Estimates from a network trained on simulations for real and hypothetical materials.

crystal, symmetry, case, method, heat of solution from its element [eV]
Hf, P6_3/mmc, dilute limit of Si doping, ML-DFT (r2SCAN), -0.6